Rough figures, taken from calculations and perturbed at random.

In this work, the pairing energy for Hf_Al^- + N_O^- ⇌ (Hf_Al-N_O)^2- (isolated defects minus complex) for the Hf_Al–N_O pair in theta-alumina at the approximate r²SCAN level is -0.53 eV.
Applied to Ca on Ga's site next to Li on Ga's site in wurtzite GaN (P63mc) (remark: the host may rearrange around Ca_Ga–Li_Ga(0)), approximate HSE gives the pairing energy for Ca_Ga^0 + Li_Ga^0 ⇌ (Ca_Ga-Li_Ga)^0 (isolated defects minus complex) as about 1.6 eV.
In this work, the pairing energy for Fermi energy at the valence band edge (isolated defects minus complex) for the Mg_C–N_C pair in diamond (carbon) at the approximate HSE level is 1.8 eV.
For the pairing energy for In_Cd^+ + V_Cd^0 ⇌ (In_Cd-V_Cd)^+ (isolated defects minus complex) of the In_Cd–V_Cd pair in zinc-blende cadmium telluride, approximate HSE yields about -0.11 eV.
At the approximate HSE level, the pairing energy for Fermi energy at mid-gap (isolated defects minus complex) for the C_N–Zr_Al pair in wurtzite aluminum nitride (P6_3mc) is 0.62 eV.
Method: approximate PBE0; property: pairing energy for Ba_Hf^2- + C_O^6+ ⇌ (Ba_Hf-C_O)^4+ (isolated defects minus complex); structure: the Ba_Hf–C_O pair in monoclinic hafnium oxide (remark: the host may rearrange around Ba_Hf–C_O(+4); Ba_Hf–C_O(+4) may not be converged; the host may rearrange around C_O(+6); C_O(+6) may not be converged); value: about 4.1 eV.
